Estimated by a model fitted to DFT

crystal, method, work of separation [J/m²]
antifluorite Rh2P(100) on top of cubic V3Sn(100), ML-r²SCAN+rVV10, 4.9
face-centered cubic Rh(100) on top of hexagonal NbB2(10-11), ML-r²SCAN+rVV10, 4.5